Neural-network predictions for known or invented materials

crystal, symmetry, system, functional, remark, result
PbHfO3/KNbO3 on SrHf0.5Sn0.5O3(001), -, -, an ML model of a dielectric-dependent hybrid with spin–orbit coupling, this method failed a lab check, electron barrier from the first layer into the second -1.27 eV
Fm-3m PtIn2(111) on Pbca HfO2(010), -, -, ML-r2SCAN+rVV10, this method failed a lab check, work of separation 0.89 J/m²
crystalline MgZr on amorphous HfSiO4 with 4.5 O/nm² between them, -, -, ML-r2SCAN, a learned potential made the glass; this method failed a lab check, effective work function 3.76 eV
Zn6Ga2Al, "P-1, No. 2", -, ML-r2SCAN, -, shear modulus 19.3 GPa
RbLaCu2F8, "I422, No. 97", -, ML-r2SCAN, -, shear modulus 22.5 GPa
Co2VO5, Cc, "(001) surface, from the bulk band edges", ML-r2SCAN+U, -, ionization energy 6.00 eV
In0.875Al0.125P0.25Sb0.75/CdTe on MgSe0.5625Te0.4375(001), -, -, ML-HSE06 with spin–orbit coupling, this method failed a lab check, electron barrier from the first layer into the second 0.36 eV
CaSnO3(001) [Pnma] on MgBr2(0001) [P-3m1], -, -, ML-r2SCAN+rVV10 with HSE06 band edges, -, valence offset (film less substrate) 0.64 eV